Estimated by a model fitted to DFT

At the estimated r2SCAN+rVV10 level, Pd(111) on top of NbO(110) (niobium monoxide structure) (remark: this method has passed no lab check, and failed one on pairs that react) shows a W_sep of 3.6 J m⁻².
At the estimated r2SCAN+rVV10 level, a chalcopyrite MgGeP2(110)/monoclinic Cu2GeSe3(010) junction shows a W_sep of 1.56 J m⁻².
According to estimated r2SCAN+rVV10, an orthorhombic NiGe(101)/trigonal ZrSe2(0001) junction (remark: this method failed a lab check: work of separation) has a W_sep of 0.8 J m⁻².
At the estimated r2SCAN+rVV10 level, a hexagonal Zr(0001)/orthorhombic FeP2(010) junction (remark: this method failed a lab check: work of separation) shows a W_sep of 3.92 J m⁻².
According to estimated r2SCAN+rVV10, Cr(110) on RuB2(210) (ruthenium diboride structure) (remark: this method has passed no lab check, and failed one on pairs that react) has a W_sep of 3.95 J m⁻².
At the estimated r2SCAN+rVV10 level, a TaN(10-11) [P-62m]/orthorhombic Rh2O3(100) junction (remark: this method failed a lab check: work of separation) shows a W_sep of 3.73 J m⁻².
According to estimated r2SCAN+rVV10, P63/mmc AuSn(0001) on Fm-3m Cs2TeBr6(111) (remark: this method failed a lab check: work of separation) has a W_sep of 0.32 J m⁻².
According to estimated r2SCAN+rVV10, a L12 HfIr3(100)/spinel MgIn2S4(100) junction (remark: this method failed a lab check: work of separation) has a W_sep of 2.6 J m⁻².
According to estimated r2SCAN+rVV10, a PbFCl-type CaHBr(001)/rhombohedral CuGaO2(01-12) junction has a W_sep of 0.29 J m⁻².
At the estimated r2SCAN+rVV10 level, a cubic RuSi(100)/SnSe(010) [Cmcm] junction shows a W_sep of 1.37 J m⁻².
At the estimated r2SCAN+rVV10 level, a monoclinic TaSb2(10-1)/trigonal TiSe2(0001) junction shows a W_sep of 0.33 J m⁻².
According to estimated r2SCAN+rVV10, a TiSi2(001) [Cmcm]/monoclinic Bi2O3(010) junction (remark: this method failed a lab check: work of separation) has a W_sep of 0.89 J m⁻².